ML-r2SCAN gives Eu2Ga4InGe3 in P-4m2 a resistivity times mean free path of 24.0 ×10⁻¹⁶ Ω m².
ML-r2SCAN gives Ga4Ni in Pm-3m a resistivity times mean free path of 8.6 ×10⁻¹⁶ Ω m².
ML-r2SCAN+rVV10 predicts that Ba6PC2 in C2/m has a resistivity times mean free path of 72 ×10⁻¹⁶ Ω m².
ML-r2SCAN predicts that La3Zn4Sn7 in C2/m has a resistivity times mean free path of 28.4 ×10⁻¹⁶ Ω m².
ML-r2SCAN predicts that Mg2CuIn5 in Cmcm has a resistivity times mean free path of 13.3 ×10⁻¹⁶ Ω m².
ML-r2SCAN gives UMgAsN in P4/nmm a resistivity times mean free path of 188 ×10⁻¹⁶ Ω m².
ML-r2SCAN predicts that Ca5SrGe6 in Immm has a resistivity times mean free path of 27.0 ×10⁻¹⁶ Ω m².
ML-r2SCAN predicts that Sc5Mg2CaPd2 in P4/mbm has a resistivity times mean free path of 22.8 ×10⁻¹⁶ Ω m².
ML-r2SCAN gives Ba2Y3Se6 in C2/m a resistivity times mean free path of 41.1 ×10⁻¹⁶ Ω m².
ML-r2SCAN predicts that Ag4Ga3 in I-43d has a resistivity times mean free path of 14.5 ×10⁻¹⁶ Ω m².
ML-r2SCAN predicts that LaAu in Pnma has a resistivity times mean free path of 23.7 ×10⁻¹⁶ Ω m².
ML-r2SCAN+rVV10 predicts that La4Y12In4Sb3N2O6 in Fm-3m has a resistivity times mean free path of 46.6 ×10⁻¹⁶ Ω m².